Surrogate-model predictions

We ran surrogate r2SCAN+rVV10 on an YRh2(111)/Ti2O3(0001) junction and found that its work of interfacial separation is 3.29 J m⁻².